These calculated values have been blurred a little, so none is exact.

Result for F on O's site next to interstitial H in InGaZnO4 (P2/m, an ordered alloy) (remark: at or just beyond a band edge in HSE06), approximate r2SCAN meta-GGA level, transition level ε(2+/0) measured from the VBM: about 2.1 eV.
Density functional theory with approximate HSE06 hybrid DFT puts the migration energy (E$_m$) parallel to [0 0 1] for Cl migration by the interstitial mechanism in GeO2 (P3121, α-quartz, charge +1) at about 0.41 eV.
Next is a La substitutional on Hf adjacent to a C substitutional on O in monoclinic HfO$_2$, where approximate r2SCAN meta-GGA puts the lowest energy found at a separation of 4.45 Å relative to the nearest-neighbor pair (charge state -3) at about -0.57 eV.
If approximate HSE06 (VASP, on a learned potential's structure, coarse mesh) is used for a Σ11(113) grain boundary in Cu with C at interstitial site 1 (3-fold supercell), the resulting average segregation energy per defect is -0.19 eV.
For the CBO (MnSe relative to CdO) of Fm-3m MnSe(100) on Fm-3m CdO(100), approximate r2SCAN+rVV10 with HSE06 band edges yields 2.2 eV.
Going by approximate r2SCAN meta-GGA, the grain-boundary segregation free energy ΔG$_{seg}$ for Ir with Mn in solid solution (850 K) should be about -0.11 eV.
What does approximate HSE06 hybrid DFT give for the metastable transition level ε(0/1-) measured from the VBM of a Zr vacancy defect adjacent to a F substitutional on O in O$_4$SiZr (I4$_1$/amd)? about 1.66 eV.
In approximate HSE06 (Ansatz, unrelaxed), the segregation energy with respect to a bulk site associated with Sb for Ge in the film (site 6, with 5 Ti, 1 Ge and 1 Si as neighbours) at a contact of amorphous Ti0.50(Si,Ge)0.50 on Si0.5Ge0.5, wide sample 4 is about -1.28 eV.
The metastable transition level ε(1+/0) measured from the VBM for the H interstitial adjacent to a Si substitutional on Hf in monoclinic HfO$_2$ (P2$_1$/c), according to approximate HSE06 hybrid DFT, is about 3.99 eV.
Q: What is the approximate r2SCAN+rVV10 with HSE06 band edges VBO (GeBi$_2$Te$_4$ relative to Bi$_2$Te$_2$S) for Bi2Te2S on GeBi2Te4 (remark: this method failed a lab check: barrier for holes)? A: about 0.6 eV.
